Estimates, from a fitted model

Columns: ML-estimated band gap [eV]; ML-estimated formation enthalpy [eV/atom]; ML-estimated fusion temperature [kelvin]; ML-estimated static relative permittivity; ML-estimated Debye temperature θ_D [K]
K0.05Rb0.95LuSe2 = 3.2, -1.92, 1700, 10.6, 210
Ga2NiSe3S (Cccm, orthorhombic) = 1.2, -0.70, 1200, 11.3, 220
C0.7Ge0.3Br4 = 3.4, -0.18, 280, 4.14, 110
ordered GaAgTe1.5Se0.5 (C2, monoclinic) = 1.3, -0.36, 1000, 11.0, 180
NaH3.6K0.4C3N3O4 = 5.1, -0.88, 560, 5.1, 360
V0.87Ta0.13O2 = 0.67, -2.61, 1700, 31.1, 570
Ag0.95Li0.05PbBrO = 2.2, -0.84, 880, 16.5, 140
ZnHg2S3 = 1.3, -0.48, 1200, 15.6, 200
Na2In0.8Ga1.2SnS6 = 2.7, -0.95, 980, 8.8, 220
SrLi0.95Se0.05Sb = 1.3, -1.05, 1500, 17.4, 260
La2Co(SO)2 = 1.9, -2.60, 1900, 22.8, 310
GaH10N2I5S (Pnma, orthorhombic) = 2.7, -0.46, 520, 6.2, 160
CuIn0.27Ga0.73S1.9Se0.1 = 2.0, -0.69, 1300, 9.6, 320
CsTbHgS3 = 3.1, -1.49, 1300, 13.2, 180
GdSb2BiO8 (I4_1/amd, tetragonal) = 3.4, -2.06, 1700, 19.4, 370
Er2MnGe2S6O = 2.3, -1.54, 1400, 13.1, 280
Cu1.1Zn0.664Pt0.166Pd0.14Sm0.97S2.96 = 1.6, -1.27, 1400, 14.9, 290
VI1.98F0.02 = 3.0, -0.81, 1100, 5.9, 150
BaTi2Ag8S9 = 1.6, -0.74, 1100, 10.7, 200
Tb2Ti1.96V0.04O7 = 3.2, -3.63, 2100, 77, 530
ScAlFe2O6 = 2.1, -2.67, 1900, 17.4, 640
lithium chlorate = 8.1, -0.78, 500, 5.7, 350
K2CaTa2O7 = 4.0, -3.00, 1800, 36.7, 440
Bi3S2NO11 = 3.6, -1.33, 1000, 27.6, 260
K2Ce2Ti3Te13 = 0.32, -0.99, 1100, 19.6, 160
Pb0.92Sr0.08O = 2.4, -1.28, 1100, 23.3, 170
YFe0.24Cr0.76O3 (Pnma, orthorhombic) = 2.2, -3.10, 2300, 20.2, 570
LiCu3Pb2O6 = 1.3, -1.09, 1200, 19.7, 270
Cu0.15Ni0.85I2 = 1.6, -0.32, 790, 7.3, 130
AlCrS3 = 1.6, -1.12, 1500, 10.9, 360
Dy3GaSe6 (Cmc21) = 2.0, -1.76, 1500, 13.8, 230
Cs3Nb0.3Ta1.7AsS11 (P21/c) = 2.0, -0.96, 970, 8.8, 170